A machine-learned model estimated all of the following values to approximate the stated functional; they are not calculations or measurements. Some random noise has been added.

[ML-predicted DFT-r2SCAN] The relaxed separation work (lower of the values for leaving the impurity on the film or on the substrate) for the Ca(001)/β-gallia-structured Ga2O3(100) junction incorporating Ti at an areal density of 8.0 nm^-2 (remark: not checked against measurements) is 1.8 J/m2.
Within the ML-predicted r2SCAN+rVV10 approximation, the interfacial work of separation (both surfaces relaxed, impurity retained by the one that binds it more strongly) for Ru(0001) on tetragonal zirconia-structured HfO2(001) with a sheet density of 1.0e15 F atoms per cm² where the two meet (remark: this method failed a lab check: a work of adhesion's change between two substrates) takes the value about 1.58 J/m2.
With exchange and correlation described by ML-predicted DFT-r2SCAN, the relaxed work of separation (cost per unit area of detaching the film, with the impurity on the more favourable face) for rutile-structured TiO2(110) covered first with an amount of O equivalent to 2.00 ML and then with Sb(0001) (remark: not checked against measurements) is 0.0 J/m2.
The ML-predicted r2SCAN+rVV10 functional places the relaxed separation work for an interface holding 1.1e15 Al atoms per square centimetre between Pd(001) and MgO(110) (remark: this method failed a lab check: a work of adhesion's change between two substrates) at about 1.89 J/m2.
Turning to the TiN(001)/WSi2(001) stack with 7.3 B atoms per square nanometre between the layers (remark: not checked against measurements), the ML-predicted DFT-r2SCAN work of adhesion (energy per area to part the interface into relaxed surfaces, leaving the impurity where the energy is lower) amounts to 1.4 J/m2.
In ML-predicted DFT-r2SCAN, the relaxed separation work (lower of the values for leaving the impurity on the film or on the substrate) associated with an interface holding Zr at a dose of 2.8e14 cm^-2 between Au(001) and Pd2Si(11-21) (remark: not checked against measurements) is 1.52 J/m2.
Entry for the Au(111)/HfN(110) interface after the addition of S at 6.2 atoms per nm² (remark: this method has passed no lab check, and failed one on pairs that react): ML-predicted r2SCAN+rVV10 relaxed separation work (lower of the values for leaving the impurity on the film or on the substrate) = 0.4 J/m2.
The ML-predicted DFT-r2SCAN relaxed adhesion energy (work per area to split the interface, minimized over which surface keeps the impurity) for the Mo(110)/Pd2Si(10-11) interface with O at a coverage of 0.83 ML (remark: not checked against measurements) is 0.80 J/m2.
With the ML-predicted DFT-r2SCAN functional, the work of separation for the interface between Pb(001) and NiSi(111) containing 4.4e14 atoms/cm² of N (remark: not checked against measurements) works out to about 0.8 J/m2.
The ML-predicted r2SCAN+rVV10 prediction for the relaxed separation work of the In(101)/Nb-terminated Nb2AlC(0001) boundary decorated with 0.62 ML of H (remark: this method has passed no lab check, and failed one on pairs that react) is 2.0 J/m2.
Q: What is the ML-predicted r2SCAN+rVV10 relaxed work of adhesion for the Nb(110)/Ta-terminated tungsten carbide-structured TaN(0001) junction incorporating Cl at a dose of 1.1e15 cm^-2 (remark: this method has passed no lab check, and failed one on pairs that react)? A: 0.8 J/m2.
The entry for an overlayer of Rh(001) on B-terminated NbB2(0001) with a sheet density of 1.0e15 Mg atoms per cm² at the buried interface (remark: this method has passed no lab check, and failed one on pairs that react) records the ML-predicted r2SCAN+rVV10 relaxed work of separation (cost per unit area of detaching the film, with the impurity on the more favourable face) as 3.5 J/m2.
